Estimates, from a fitted model

ML-estimated c-axis length [Å]:
Y0.24Ag2.76Pd2 (P63/mmc) = 8.65
Ti2B2Ru (P4/mbm) = 3.000
Ti5Ni0.9Sb2.1 (I4/mcm) = 5.11
Ce2Ru4Ga17 (I-42m) = 7.55
Ba2MnFe2Sb2O2 (I4/mmm) = 18.56
TiGeGa (P63/mmc) = 7.17
Pr3TiPd5 (P63/mcm) = 7.29
MnSnTi (P4/nmm) = 6.06
NaCoCrF6 (P42/mnm) = 8.02
Sr4NbRu3O12 (R-3m) = 19.96
Ti5.108Si0.866Ga0.727Ge1.299 (P63/mcm) = 4.754
CoNiSn2 (P-3m1) = 5.54
Sr10V6O25 (P-6) = 10.31
EuSbSe2F (P4/nmm) = 13.76
Al1.39Ga0.61Se3 (P61) = 15.26
Cu0.93InMn0.07Te2 (I-42d) = 12.86